# Predictions of a model fitted to DFT for known or invented materials

Calculations on La4Zr2TiO12 (P1) with ML-r2SCAN yield an effective mass of electrons of 9.7 m₀.
Calculations on BaDyAgTe3 (Cmcm) with ML-r²SCAN+rVV10 yield an effective mass of electrons of 0.52 m₀.
With ML-r²SCAN+U, we obtain for Na3Mg2MnF9 (P-3m1) an effective mass of electrons of 0.54 m₀.
Calculations on K2BeSiSe4 (Fddd) with ML-r²SCAN+rVV10 yield an effective mass of electrons of 0.80 m₀.
With ML-r²SCAN+U, we obtain for ZnInCo2O6 (P1) an effective mass of electrons of 4.3 m₀.
Calculations on TlNiInCl6 (P312) with ML-r²SCAN+U+rVV10 yield an effective mass of electrons of 10.2 m₀.
Calculations on PrPuO5 (Immm) with ML-r2SCAN yield an effective mass of electrons of 2.9 m₀.
With ML-r2SCAN, we obtain for Li3Y2PuS6 (P-1) an effective mass of electrons of 14.5 m₀.
With ML-r²SCAN+U, we obtain for Ti2NiAs2PO12 (C2/c) an effective mass of electrons of 11.4 m₀.
Calculations on ScTaO3S (P4/nmm) with ML-r2SCAN yield an effective mass of electrons of 0.59 m₀.
Calculations on PbTcO4F (Pmn2_1) with ML-r2SCAN yield an effective mass of electrons of 3.7 m₀.
With ML-r2SCAN, we obtain for ZnCaGeO4 (P2_1/m) an effective mass of electrons of 0.41 m₀.
Calculations on K2AgCuCl4 (Imma) with ML-r²SCAN+rVV10 yield an effective mass of electrons of 0.49 m₀.
Calculations on NiMn(PO4)2 (R3) with ML-r²SCAN+U yield an effective mass of electrons of 4.3 m₀.
Calculations on Rb2MoF6 (P-3m1) with ML-r²SCAN+U yield an effective mass of electrons of 22.2 m₀.
Calculations on Ta2Cr2PdRhO10 (P2_1/c) with ML-r²SCAN+U yield an effective mass of electrons of 3.0 m₀.
With ML-r²SCAN+rVV10, we obtain for NaTlBeF4 (P2_1/m) an effective mass of electrons of 0.90 m₀.
With ML-r2SCAN, we obtain for Ba2CrUS6 (C2/m) an effective mass of electrons of 2.8 m₀.
Calculations on CsLaSiO4 (P212121) with ML-r2SCAN yield an effective mass of electrons of 2.62 m₀.
Calculations on BaInAlF6 (P3m1) with ML-r2SCAN yield an effective mass of electrons of 0.94 m₀.
Calculations on Li2Mg22N7F25 (R3) with ML-r2SCAN yield an effective mass of electrons of 0.49 m₀.
Calculations on K2H2Po (C2/c) with ML-r²SCAN+rVV10 yield an effective mass of electrons of 0.53 m₀.
Calculations on HfHTeBr (R3m) with ML-r²SCAN+rVV10 yield an effective mass of electrons of 0.71 m₀.
Calculations on YGaPo2 (R-3m) with ML-r²SCAN+rVV10 yield an effective mass of electrons of 0.46 m₀.
Calculations on Ba2OSe (Pmmn) with ML-r²SCAN+rVV10 yield an effective mass of electrons of 0.50 m₀.
With ML-r²SCAN+rVV10, we obtain for UCl3·6H2O (P2/c) an effective mass of electrons of 0.52 m₀.
With ML-r2SCAN, we obtain for Eu2GeO5 (P21/c) an effective mass of electrons of 30 m₀.
Calculations on CaVF7 (P21/m) with ML-r2SCAN yield an effective mass of electrons of 16.5 m₀.
With ML-r²SCAN+rVV10, we obtain for SrB2Se4 (R-3) an effective mass of electrons of 1.86 m₀.
Calculations on SrNi2F8 (C2) with ML-r²SCAN+U yield an effective mass of electrons of 4.5 m₀.
Calculations on C16H26FePd2Si2 (P-1) with ML-r²SCAN+rVV10 yield an effective mass of electrons of 6.2 m₀.
Calculations on Na2ThUN4 (P63/mmc) with ML-r2SCAN yield an effective mass of electrons of 5.3 m₀.